Q: What does ML-r2SCAN+rVV10 give for Pnma BaCl2(100) on I-4 ZnIn2Se4(001), fit 2 (remark: this method failed a lab check)?
A: The work of interfacial separation is 0.49 J/m2.